Machine-learning estimates, not calculations

We ran ML-estimated r2SCAN+rVV10 on ThGe(100)/SnO(001) (remark: this method failed a lab check: work of separation) and found that its work of separation per unit area is 0.67 J/m^2.

When Fd-3m Bi2Ru2O7(111) on R3m Sb2TeSe2(0001) is calculated with ML-estimated r2SCAN+rVV10 (remark: this method failed a lab check: work of separation), the work of separation per unit area is 0.5 J/m^2.

We ran ML-estimated r2SCAN+rVV10 on β-W(111)/Lu(0001) and found that its work of separation per unit area is 4.61 J/m^2.

When TiN(001) on MgTiO3(0001) (ilmenite structure) is calculated with ML-estimated r2SCAN+rVV10 (remark: this method failed a lab check: a work of adhesion's change between two substrates), the interface separation energy is 0.93 J/m^2.